Surrogate-model predictions

With ML-estimated r²SCAN+rVV10, we obtain for hexagonal NbN(101̄1) deposited on orthorhombic CoGe₂(201) a work of separation of 3.42 J/m².

Calculations on CoAl(110)/Ni₂Si(101) with ML-estimated r²SCAN+rVV10 (remark: this method has passed no lab check, and failed one on pairs that react) yield a work of separation of 3.68 J/m².

Calculations on orthorhombic CuSe₂(001) deposited on trigonal CaZn₂As₂(101̄1) with ML-estimated r²SCAN+rVV10 (remark: this method failed a lab check: work of separation) yield a work of separation of 0.66 J/m².

Calculations on hexagonal NbB₂(0001) deposited on trigonal PtTe₂(0001) with ML-estimated r²SCAN+rVV10 yield a work of separation of 2.3 J/m².

With ML-estimated r²SCAN+rVV10, we obtain for cubic Ra(100) deposited on orthorhombic GeSe(001) (remark: this method failed a lab check: work of separation) a work of separation of 1.53 J/m².

With ML-estimated r²SCAN+rVV10, we obtain for hexagonal Pm(0001) deposited on cubic TbZn(110) a work of separation of 2.39 J/m².

Calculations on tetragonal NbP(001) deposited on cubic HfW₂(100) with ML-estimated r²SCAN+rVV10 yield a work of separation of 4.48 J/m².

With ML-estimated r²SCAN+rVV10, we obtain for tetragonal CuGaSe₂(101) deposited on cubic Rb₂Te(110) a work of separation of 0.55 J/m².

With ML-estimated r²SCAN+rVV10, we obtain for Fm-3m NbC(100) on P4132 Mo3Al2C(100) a work of separation of 3.19 J/m².

With ML-estimated r²SCAN+rVV10, we obtain for cubic ZnSe(110) deposited on orthorhombic Sr₂PdO₃(001) a work of separation of 0.53 J/m².

With ML-estimated r²SCAN+rVV10, we obtain for Na(110)/Pd-ended PdCoO₂(0001) (remark: this method has passed no lab check, and failed one on pairs that react) a work of separation of 1.87 J/m².

Calculations on CuZn(110) on MgWO4(−111) (wolframite structure) with ML-estimated r²SCAN+rVV10 (remark: this method failed a lab check: a work of adhesion's change between two substrates) yield a work of separation of 0.74 J/m².